KBa3Sn2TaO10 (space group P4/mmm) | ML-r2SCAN shifted to the HSE06 gap | ideal PCE at 0.5 μm absorber thickness (direct transitions only): 0.0 %
PuTi2Cu6Se3O21 (space group P-1) | ML-r2SCAN shifted to the HSE06 gap | ideal PCE at 0.5 μm absorber thickness (direct transitions only): 3.9 %
Rb2Hf3Mn2Fe2Se10 (space group P-1) | ML-r2SCAN shifted to the HSE06 gap | ideal PCE at 0.5 μm absorber thickness (direct transitions only): 26.5 %
Zn(TiO)2(PO4)2 (space group Fdd2) | ML-r2SCAN+U shifted to the HSE06 gap | ideal PCE at 0.5 μm absorber thickness (direct transitions only): 0.1 %
GeH6CaN2O10Re2 (space group P-1) | ML-r2SCAN+rVV10 shifted to the HSE06 gap | ideal PCE at 0.5 μm absorber thickness (direct transitions only): 0.0 %
CaMn4O5 (space group I-4) | ML-r2SCAN+U shifted to the HSE06 gap | ideal PCE at 0.5 μm absorber thickness (direct transitions only): 8.3 %
manganese rubidium chloride Mn3Rb2Cl8 (space group C2/m) | ML-r2SCAN+U+rVV10 shifted to the HSE06 gap | ideal PCE at 0.5 μm absorber thickness (direct transitions only): 0.0 %
silver indium selenide AgInSe2 (space group I-42d) | ML-r2SCAN+rVV10 shifted to the HSE06 gap | ideal PCE at 0.5 μm absorber thickness (direct transitions only): 28.4 %
TlAl(InO3)2 (space group R-3) | ML-r2SCAN shifted to the HSE06 gap | ideal PCE at 0.5 μm absorber thickness (direct transitions only): 4.5 %
C6H12O2Br2 (space group P-1) | ML-r2SCAN+rVV10 shifted to the HSE06 gap | ideal PCE at 0.5 μm absorber thickness (direct transitions only): 0.0 %
RbTlH2Cl4 (space group I422) | ML-r2SCAN shifted to the HSE06 gap+SOC | ideal PCE at 0.5 μm absorber thickness (direct transitions only): 0.0 %
Mg4OF6 (space group P2_12_12_1) | ML-r2SCAN shifted to the HSE06 gap | ideal PCE at 0.5 μm absorber thickness (direct transitions only): 0.0 %
Si26H22O10 (space group P-1) | ML-r2SCAN+rVV10 shifted to the HSE06 gap | ideal PCE at 0.5 μm absorber thickness (direct transitions only): 10.0 %
TiNiTeO6 (space group P-31c) | ML-r2SCAN+U shifted to the HSE06 gap | ideal PCE at 0.5 μm absorber thickness (direct transitions only): 0.1 %
C16H8Cl2N6NiO4 (space group P-1) | ML-r2SCAN+rVV10 shifted to the HSE06 gap | ideal PCE at 0.5 μm absorber thickness (direct transitions only): 3.2 %
CaTiSi4NiPt2O15 (space group P1) | ML-r2SCAN+U shifted to the HSE06 gap | ideal PCE at 0.5 μm absorber thickness (direct transitions only): 9.6 %
RbNa2YBi2Se4S2 (space group Imm2) | ML-r2SCAN+rVV10 shifted to the HSE06 gap | ideal PCE at 0.5 μm absorber thickness (direct transitions only): 14.6 %
CoAs2Te2O10 (space group P-1) | ML-r2SCAN+U shifted to the HSE06 gap | ideal PCE at 0.5 μm absorber thickness (direct transitions only): 0.4 %
RbLiV2O6 (space group C2/c) | ML-r2SCAN shifted to the HSE06 gap | ideal PCE at 0.5 μm absorber thickness (direct transitions only): 0.0 %
KRbB2C8O16 (space group C2/m) | ML-r2SCAN shifted to the HSE06 gap | ideal PCE at 0.5 μm absorber thickness (direct transitions only): 0.1 %
Fr2ZrTiTl5F15 (space group P-62m) | ML-r2SCAN shifted to the HSE06 gap+SOC | ideal PCE at 0.5 μm absorber thickness (direct transitions only): 0.0 %
calcium manganese nitride Ca2MnN3 (space group Cmce) | ML-r2SCAN shifted to the HSE06 gap | ideal PCE at 0.5 μm absorber thickness (direct transitions only): 26.3 %
cesium sodium silver bromide CsNaAgBr3 (space group P2_1/m) | ML-r2SCAN+rVV10 shifted to the HSE06 gap | ideal PCE at 0.5 μm absorber thickness (direct transitions only): 0.4 %
RbTl3Nb4O9(PO4)2 (space group Ama2) | ML-r2SCAN shifted to the HSE06 gap | ideal PCE at 0.5 μm absorber thickness (direct transitions only): 0.1 %